Machine-learning estimates, not calculations

surrogate r2SCAN+rVV10 predicts that Cmcm LaRh(010) on Im-3m Ta(111) has a work of interfacial separation of 2.7 J/m2.

surrogate r2SCAN+rVV10 gives TiN(001) on HfGeO4(112) (remark: this method failed a lab check: a work of adhesion's change between two substrates) a work of separation (WoS) of 2.3 J/m2.